- Ge14S58Sb28 glass: an ML model of a learned potential density 3.67 g/cm3
- a-Si31.8Ta1.3O66.9: an ML model of a learned potential density 2.39 g/cm3
- SiYOxNy glass (Si:Y = 91:9, O:N = 94:6): an ML model of a learned potential density 2.49 g/cm3
- SiScMgOxNy glass (Si:Sc:Mg = 59:25:16, O:N = 85:15): an ML model of a learned potential density 2.83 g/cm3
- SiScAlOxNy glass (Si:Sc:Al = 46:32:22, O:N = 95:5): an ML model of a learned potential density 2.85 g/cm3
- Ge0.99Mg0.01O1.99 glass: an ML model of a learned potential density 3.12 g/cm3
- amorphous Sb12Ge11Se77: an ML model of a learned potential density 4.43 g/cm3
- As34Sb12Te54 glass: an ML model of a learned potential density 5.59 g/cm3
- Zn0.6Mg0.4O glass: an ML model of a learned potential density 3.65 g/cm3
- As21Ge33Se31Si15 glass: an ML model of a learned potential density 4.29 g/cm3
- a-Ga34.4Al4.4Y1.2O60: an ML model of a learned potential density 4.19 g/cm3
- amorphous Si56Al28Ta16 oxynitride with 36% N: an ML model of a learned potential density 3.77 g/cm3
- amorphous As33Si13Se39Te15: an ML model of a learned potential density 4.07 g/cm3
- Ge36Sb15Se34Si15 glass: an ML model of a learned potential density 4.49 g/cm3
- amorphous As13Sb8Si7S47Te25: an ML model of a learned potential density 3.76 g/cm3
- Mg0.58Ta0.39Si0.03O1.615 glass: an ML model of a learned potential density 5.50 g/cm3